Output of a DFT surrogate for materials that may not exist (not calculations).

We ran ML-r²SCAN on a neutral O vacancy in KUO2(NO3)3 in Pnma (O-rich) and found that its formation energy E_f is 0.95 eV.
When a neutral vacant scandium site (Va_Sc) in ScSi2B6 in No. 71 (Sc-rich growth conditions) is calculated with ML-r²SCAN, the formation energy E_f is 3.67 eV.